Within ML-r²SCAN, LaRuIn2 [Cmcm] is found to have a resistivity at 300 K of 57 μΩ cm.
Within ML-r2SCAN with HSE06's shift, melt-quenched amorphous 44.9Nb2O5·55.1HfO2 (remark: a learned potential made the glass; this method failed a lab check) is found to have a predicted Tauc gap of 4.3 eV.
Within an ML model of a dielectric-dependent hybrid+SOC, the junction between NaSbO3 and Ba0.5Pb0.5Sn0.25Ti0.75O3, coherently strained to (001)-oriented PbTiO3 (remark: this method failed a lab check) is found to have a hole barrier from the first layer into the second of -1.4 eV.
the interface between Mo2N and 4H-SiC(000-1) was studied in ML-r2SCAN with HSE06 band edges (remark: this method failed a lab check), where its electron barrier equals 1.5 eV.
Mn2GeBr6 [#164] was studied in ML-HSE, where its predicted band gap equals 3.7 eV.
Within ML-r2SCAN, quasi-harmonic to first order, NiTiVS4 [Cm] is found to have a mean linear thermal expansion at 300 K by r2SCAN of 13 10⁻⁶/K.
Within ML-HSE06+SOC, the junction between Si1−xGex (x = 0.15625) and Sn1−xGex (x = 0.5), coherently strained to (001)-oriented Ge (remark: this method failed a lab check) is found to have an electron barrier from the first layer into the second of 0.5 eV.
Mo3Ge on 4H-SiC(000-1) was studied in ML-r2SCAN with HSE06 band edges (remark: this method failed a lab check), where its electron barrier equals 1.5 eV.
amorphous Ge27As34S39 was studied in ML-r2SCAN+rVV10 (remark: a learned potential made the glass), where its Young's modulus equals 27 GPa.
Within ML-r²SCAN, the (0001) SrAg4P2 surface [#166] is found to have a work function of 3.8 eV.
SnSe(100) (Pnma) covered by orthorhombic AuSn4(010) was studied in ML-r2SCAN+rVV10 with HSE06 band edges (remark: this method failed a lab check), where its electron barrier equals 0.4 eV.
Within ML-r²SCAN, the (103) Be2TeSe surface [#122] is found to have a surface energy of 0.6 J/m².
Within ML-r2SCAN+rVV10, the YF3(001)–Sn(100) interface (remark: this method failed a lab check) is found to have a work of separation of 0.4 J/m².
Within ML-r²SCAN, a dilute solid solution of aluminum in Nb is found to have a heat of solution from its element of -0.7 eV.
the junction between Hg0.5625Mg0.4375S0.5625Te0.4375 and HgxZn1−xSe (x = 0.0625), coherently strained to (001)-oriented Hg0.25Cd0.75S was studied in ML-HSE06+SOC (remark: this method failed a lab check), where its hole barrier from the first layer into the second equals 0.4 eV.
the junction between InxAl1−xAs (x = 0.9375) and Al0.0625Ga0.9375As0.125Sb0.875, coherently strained to (001)-oriented AlSb was studied in ML-HSE06+SOC (remark: this method failed a lab check), where its hole barrier from the first layer into the second equals -0.5 eV.
melt-quenched amorphous (WO3)0.86(MgO)0.14 was studied in ML-r2SCAN+rVV10 (remark: a learned potential made the glass), where its formation energy equals -2.3 eV/atom.
Within ML-HSE, Mg(Y) in Y2O2Se [#164] (remark: further charges may be stable) is found to have a transition level above valence band (0/-1) of 0.2 eV.
melt-quenched amorphous Ga0.74Y0.26O1.369N0.087 was studied in an ML model of a learned potential, where its density equals 4.5 g/cm³.
Cs2K4Be2O5 [#12] was studied in ML-r²SCAN, where its mean linear thermal expansion at 300 K equals 23 ppm/K.
the (102) FeCu2Au7 surface [#128] was studied in ML-r²SCAN, where its work function equals 4.9 eV.
Within ML-r2SCAN+rVV10, amorphous Al80Si10Lu10 oxide (remark: a learned potential made the glass) is found to have a density of 3.8 g/cm³.
melt-quenched amorphous (HfO2)0.46(ZrO2)0.42(TiO2)0.12 was studied in ML-r2SCAN with HSE06's shift (remark: a learned potential made the glass; this method failed a lab check), where its predicted Tauc gap equals 4.5 eV.
Within ML-r²SCAN, melt-quenched amorphous 54.4SnO2·18.3In2O3·15.4SiO2·11.8ZnO (remark: a learned potential made the glass) is found to have a static dielectric constant of 14.
Within ML-r2SCAN+rVV10, CuGaZn14 [#187] is found to have a shear modulus of 43 GPa.
a largely disordered La/a-Al2O3 gate stack was studied in ML-r²SCAN (remark: a learned potential made the glass), where its unrelaxed work of separation equals 3.7 J/m².
Within ML-r²SCAN, Nb4HfP5 [#194] is found to have a shear modulus of 108 GPa.
Within ML-r²SCAN, WGa3 [#194] is found to have a bulk modulus of 146 GPa.
Within ML-r2SCAN+rVV10, SnPbSe4 [C2/m] (at 300 K) is found to have an isotopically pure lattice thermal conductivity of 3 W/(m K).
Within ML-r²SCAN, the (110) Cu7Ir3 surface [#25] is found to have a work function of 4.9 eV.
Within ML-r²SCAN, Rh3Au [#165] is found to have a bulk modulus of 236 GPa.
Ag2ScSbO5 [#139] was studied in ML-r2SCAN and r2SCAN+rVV10, where its static permittivity equals 17.